Surrogate-model predictions

Rh2P(110) on a Ti3Al(0001) substrate by ML-predicted r2SCAN+rVV10 → work of separation 4.33 J/m²
CoAl(110) on a CsCuO(100) substrate by ML-predicted r2SCAN+rVV10 (remark: this method failed a lab check: work of separation) → work of separation 0.91 J/m²
Hf(10-10) on a CaMoO4(101) substrate by ML-predicted r2SCAN+rVV10 (remark: this method failed a lab check: work of separation) → work of separation 1.84 J/m²
LaMg2(111) on a NdSb(100) substrate by ML-predicted r2SCAN+rVV10 → work of separation 1.28 J/m²